Neural-network predictions for possibly hypothetical materials (not first-principles results)

Compound  Space group  Case  Method  Remark  Result
Ca<sub>3</sub>BN<sub>3</sub>  P4/mmm  vacant B site (VB)  ML-r2SCAN with HSE06 band edges  further charges may be stable  transition level above valence band (+1/0) 0.22 eV
Sr2ScInSe4  P2/m  -  ML-r2SCAN+rVV10  -  electron effective mass 0.63 electron masses
Pt<sub>5</sub>ZnSi  P4/mmm  -  ML-r2SCAN  -  plasma frequency 5.57 eV
La<sub>3</sub>LuS<sub>6</sub>  Pnnm  at T = 300 K  ML-r2SCAN  -  isotopically pure lattice thermal conductivity 2.08 W/(m K)
Mg<sub>6</sub>Fe<sub>2</sub>SiRh<sub>21</sub>  P-3  -  ML-r2SCAN  -  formation energy -0.28 eV per atom
K2UBr2Cl4  R-3  -  ML-r2SCAN+U+rVV10  -  electron effective mass 18.6 electron masses
BaAgP(0001) on InP(110)  -  -  ML-r2SCAN+rVV10 with HSE06 band edges  -  valence offset (film less substrate) 1.49 eV
CuPtO3  Cmmm  (010) surface  ML-PBEsol  -  surface energy 1.05 J/m²
(112) RbInPo<sub>2</sub> surface  I4/mcm  from the bulk band edges  ML-HSE06  -  ionization energy 4.82 eV
CdGaF5  P21/c  -  ML-r2SCAN+U  without LO-TO splitting  highest zone-center phonon 627 cm⁻¹
a-GeSiSe (atomic ratio Ge:Si:Se = 8:7:85)  -  -  ML-r2SCAN+D3  a learned potential made the glass  estimated gap without tail states 1.76 eV
SnV2O7  Pa-3  -  ML-r2SCAN+rVV10  -  bulk modulus 62 GPa
junction between La<sub>0.5</sub>Bi<sub>0.5</sub>InO<sub>3</sub> and AgTaO<sub>3</sub> on a (001) GdScO<sub>3</sub> substrate  -  -  an ML model of a dielectric-dependent hybrid with spin–orbit coupling  this method failed a lab check  electron barrier from the first layer into the second -0.88 eV
junction between KTa<sub>0.75</sub>Sb<sub>0.25</sub>O<sub>3</sub> and Ca<sub>0.5</sub>Pb<sub>0.5</sub>SnO<sub>3</sub> on a (001) BaTiO<sub>3</sub> substrate  -  -  an ML model of a dielectric-dependent hybrid with spin–orbit coupling  this method failed a lab check  hole barrier from the first layer into the second -1.06 eV
LaYMo2N6  C2/c  -  ML-r2SCAN  -  shear modulus 41.1 GPa
OsB<sub>2</sub> contact on In<sub>2</sub>AsP(001)  -  -  ML-r2SCAN  -  interface energy 1.54 J/m²
Pb(100) with an In<sub>2</sub>Ge<sub>2</sub>O<sub>7</sub>(110) overlayer  -  -  ML-r2SCAN+rVV10  this method failed a lab check  work of separation 0.86 J/m²
ML WSe<sub>2</sub> in contact with Ag(111)  -  -  ML-r2SCAN+rVV10 with HSE06 band edges  this method failed a lab check  electron barrier 0.53 eV
ML SnS<sub>2</sub> in contact with In(001)  -  -  ML-r2SCAN+rVV10 with HSE06 band edges  this method failed a lab check  electron barrier 0.20 eV
GeInB5  C2  temperature: 300  ML-r2SCAN+rVV10  -  mean lattice thermal conductivity with one isotope of each element at 300 K by the Boltzmann equation in r2SCAN 18.7 W/(m K)
amorphous SiO<sub>2</sub>–HfO<sub>2</sub> dielectric stack incorporating a layer of Nb–Gd–O with cation fractions of 75% Nb and 25% Gd  -  -  ML-r2SCAN  a learned potential made the glass; this method failed a lab check; the HfO2 is largely crystalline  threshold shift -0.186 V
CrSn<sub>3</sub>O<sub>6</sub>  R3  -  ML-r2SCAN+rVV10  -  estimated band gap 1.01 eV
V2W2O11  R-3m  -  ML-HSE06  -  electronic permittivity 5.43
TbRhO<sub>3</sub>  C2/c  -  ML-HSE06  4f levels left out  estimated band gap 2.57 eV